Estimates, from a fitted model

For each compound: ML-estimated band gap [electron volts]; ML-estimated thermal conductivity λ [W/(cm K)]
Ga1.7Ag0.29S2.71 | 2.88 0.020
ClFe₂InO₄ | 1.95 0.062
HNSr₂ | 1.88 0.027
tetragonal Br₂O₂Sr₂Zn [I4/mmm, No. 139] | 3.52 0.018
CsGdTi₀.₀₁Si₀.₉₉O₄ | 6.08 0.018
Be₀.₃Zn₀.₇O | 4.17 0.14
Br₁₅Rb₄ScTe₂ | 2.24 0.0035
Na₃NiO₁₀Sb₅ | 2.68 0.015
Al₂LaNdO₆ | 5.83 0.056
Cd₄Pr₃S₂Se₁₁Tm₃ | 1.98 0.010
Y₃.₉₄Cr₀.₀₆PtBr₄ | 0.73 0.009
K₀.₇₅Rb₂.₂₅YB₂O₆ | 5.30 0.016
Rb3NdGe0.03P1.97S8 | 3.11 0.0071
CdSi4Ag14O16 | 2.22 0.011
CuP₀.₄Ti₀.₆O₂ | 1.96 0.015
I₃Li₂O₁₁V | 2.56 0.011
C₃La₂N₆ | 3.99 0.045
orthorhombic TiCdS₂.₄₂O₀.₅₈ [Pnma, No. 62] | 1.32 0.011
O₁₃S₅Y₂ | 4.84 0.023
RbInZnSe3 | 2.37 0.010
Ge0.9Sn0.1S | 1.51 0.011
Tl2Ge(AsS3)2 | 1.98 0.0067
GaN₀.₈₈As₀.₁₂ | 2.34 0.29
Sn₀.₁₅Pb₀.₈₅Te₀.₆Se₀.₃₅S₀.₀₅ | 0.17 0.008